| Compound | Space group | Case | Method | Remark | Result |
|---|---|---|---|---|---|
| BiNaSr2Te | P4/nmm, no. 129 | - | ML-r²SCAN+rVV10 | - | formation energy -1.33 eV atom⁻¹ |
| NiO4Zn3 | Cm, no. 8 | Tm_Zn | ML-r²SCAN with HSE06 band edges | further charges may be stable; 4f levels left out | transition level ε(0/+1) measured from the VBM 2.08 eV |
| (010)-oriented Fe4MnO8Tc surface | Cmmm, no. 65 | from the bulk band edges | ML-HSE | - | VBM depth below vacuum 5.85 eV |
| glassy Te0.43Se0.33Ge0.24 | - | - | ML-r²SCAN+rVV10 | a learned potential made the glass | mass density (ρ) 4.89 g/cm3 |